Task: estimate the ML-DFT-HSE06 result for K4CaCl6 (P21/m).
Answer: predicted bandgap energy 6.60 eV

Q: What does ML-DFT-HSE06 give for Ag₂Bi₂O₂SeS (P4mm, No. 99)?
A: The predicted bandgap energy is 1.21 eV.

Task: estimate the ML-DFT-HSE06 result for SnF4 (Ccce).
Answer: predicted bandgap energy 5.42 eV

Task: estimate the ML-HSEsol result for LiBa₂SiCl (Pmma, No. 51).
Answer: predicted bandgap energy 0.19 eV

Q: What does ML-DFT-HSE06 give for Cs₃AlTi₂O₇ (C2/c, No. 15)?
A: The predicted bandgap energy is 5.66 eV.

Task: estimate the ML-DFT-HSE06 result for Ga₁₁AlO₁₈ (Cm, No. 8).
Answer: predicted bandgap energy 4.18 eV

Q: What does ML-DFT-HSE06 give for SnTc₂O₆ (P-31m, No. 162)?
A: The predicted bandgap energy is 2.37 eV.

Task: estimate the ML-DFT-HSE06 result for TmMoO4Br (P-1) (remark: 4f levels left out).
Answer: predicted bandgap energy 2.89 eV

Task: estimate the ML-DFT-HSE06 result for Ga₅Pt (P-62m, No. 189).
Answer: predicted bandgap energy 0.00 eV

Task: estimate the ML-DFT-HSE06 result for AgRaNdTeO₆ (F-43m, No. 216) (remark: 4f levels left out).
Answer: predicted bandgap energy 3.35 eV

Q: What does ML-DFT-HSE06 give for barium aluminum sulfide (Cccm, No. 66)?
A: The predicted bandgap energy is 4.73 eV.

Q: What does ML-DFT-HSE06 give for Na₄RuO₄ (I4/m, No. 87)?
A: The predicted bandgap energy is 2.29 eV.

Task: estimate the ML-DFT-HSE06 result for Ni₂GaGeO₆ (R3, No. 146).
Answer: predicted bandgap energy 0.91 eV

Task: estimate the ML-DFT-HSE06 result for Ba₂GaRuO₆ (C2/c, No. 15).
Answer: predicted bandgap energy 2.35 eV

Q: What does ML-HSE06+D3 give for phosphorus(III) fluoride (Pa-3, No. 205)?
A: The predicted bandgap energy is 7.48 eV.

Task: estimate the ML-DFT-HSE06 result for BaBeCl₄ (P2₁/m, No. 11).
Answer: predicted bandgap energy 7.12 eV

Q: What does ML-DFT-HSE06 give for Na₃Al₂(PO₄)₃ (Ia-3d, No. 230)?
A: The predicted bandgap energy is 7.44 eV.

Task: estimate the ML-DFT-HSE06 result for Sr₃Zn₃Te₂O₁₂ (Ia-3d, No. 230).
Answer: predicted bandgap energy 3.96 eV

Task: estimate the ML-DFT-HSE06 result for BiSiS₂ (P2/c, No. 13).
Answer: predicted bandgap energy 0.00 eV

Q: What does ML-DFT-HSE06 give for SrTeSe2 (P-421m)?
A: The predicted bandgap energy is 1.61 eV.

Q: What does ML-DFT-HSE06 give for FeRhO₂(SO₄) (P2/c, No. 13)?
A: The predicted bandgap energy is 2.18 eV.

Q: What does ML-DFT-HSE06 give for RbTaTeO₆ (Imma, No. 74)?
A: The predicted bandgap energy is 4.30 eV.

Task: estimate the ML-HSEsol result for Sc8SnSi7O28 (Cm).
Answer: predicted bandgap energy 6.02 eV

Task: estimate the ML-DFT-HSE06 result for K₂CeI₂Cl₄ (I4/mmm, No. 139).
Answer: predicted bandgap energy 2.15 eV